Machine-learning estimates for materials that may not exist (not first-principles results)

gallium suboxide (Ga$_{2}$O) (No. 164), O$_{i}$ diffusion, path: the easiest by ML-r2SCAN on a learned potential's paths → E$_{mig}$ 0.76 eV